Approximate values: calculated results with some random noise added.

For Se substituting for Si in atomic plane 4 of the interface between amorphous Ti0.50(Si,Ge)0.50 and Si0.5Ge0.5 (site 1, coordinated by 1 Ge and 3 Si, sample 2), we find the approximate r2SCAN (VASP, relaxed) dopant segregation energy referenced to the bulk to be -0.30 eV.
Approximate r2SCAN (VASP, relaxed) dopant segregation energy referenced to the bulk for S for Si in plane 5 (site 1, with 4 Si as neighbours) at a contact of amorphous Ti0.50Si0.50 on Si, sample 17: about -0.26 eV.
Question: For In for Si in plane 1 (site 1, with 3 Ti, 2 Ge and 1 Si as neighbours) at a contact of amorphous Ti0.62(Si,Ge)0.38 on Si0.5Ge0.5, sample 3, what is the dopant segregation energy referenced to the bulk in approximate HSE06 + SOC? Answer: about -1.3 eV.
System: the P impurity occupying Si site 3 in atomic plane 2 of an amorphous Ti0.33(Si,Ge)0.67 contact to Si0.5Ge0.5 (sample 4, neighbouring atoms: 1 Ti, 3 Ge and 1 Si); functional: approximate HSE06 + SOC; dopant segregation energy referenced to the bulk: -0.49 eV.
If approximate HSE06 (VASP, unrelaxed, k points: 2) is used for the boron impurity occupying silicon site 1 in plane 5, surrounded by 4 Si, at an amorphous Ti0.50Si0.50 contact on silicon (sample 26), the resulting dopant segregation energy referenced to the bulk is -1.0 eV.
System: In-doped a-Ti0.50Si0.50/Si contact sample 7 (dopant on Si site 3, layer 1, coordination: 4 Ti + 2 Si); functional: approximate r2SCAN (VASP, relaxed); dopant segregation energy referenced to the bulk: about -1.3 eV.
Turning to the antimony dopant replacing germanium at site 4 of atomic plane 2 (coordinated by 3 Ge and 1 Si) at the interface between Si0.5Ge0.5 and amorphous Ti0.33(Si,Ge)0.67, sample 1, the approximate r2SCAN (VASP, relaxed, spin orbit: False) dopant segregation energy referenced to the bulk amounts to about -0.47 eV.
In the approximate r2SCAN (VASP, relaxed) description of As_Si in the film at the a-Ti0.50Si0.50/Si interface (wide sample 7, site 23, coordination: 7 Ti, 2 Si), the dopant segregation energy referenced to the bulk is about -0.1 eV.
Entry for sample 6 of the Si/amorphous Ti0.50Si0.50 junction with Si replaced by As at site 1 of the film (neighbour shell of 2 Ti and 4 Si): approximate HSE06 + SOC dopant segregation energy referenced to the bulk = -0.63 eV.
